# Approximate values from a learned model for known or invented materials (not first-principles results)

As9 Ba11 In1(100) [No. 45], from the bulk band edges by ML-HSE -> IP 3.5 eV
K1 Np1 O8 V2(20-1) [No. 12], from the bulk band edges by ML-HSE -> IP 8.1 eV
Cs3 F6 La1(001) [No. 12], from the bulk band edges by ML-r2SCAN+rVV10 -> IP 6.6 eV
Cd2 Te3 Zn1(010) [No. 9], from the bulk band edges by ML-HSE -> IP 5.7 eV